Estimates, from a fitted model

Columns: ML-estimated band gap [eV]; ML-estimated mean atomic volume [Å^3]; ML-estimated Young's modulus [gigapascals]; ML-estimated Debye temperature [K]; ML-estimated formation enthalpy [eV/at.]
BeNaSbTe₃, 0.98 29 30 160 -0.45
Ba₃Gd₂P₄Se₁₆, 2.28 28 36 183 -1.17
Sb1.5Ge0.5Se, 0.72 27 51 206 -0.22
Cd₂K₃Cl₇, 5.03 27 26 207 -1.83
Ca₀.₉₅Sr₀.₀₅Ti₂H₂O₆, 3.63 10.6 130 513 -2.73
Rb6Ga4GeTeAs4, 1.12 32 33 179 -0.59
RuCs₂Se₈, 1.18 31 22 140 -0.59
SbTeI0.9Cl0.1, 1.20 35 28 138 -0.21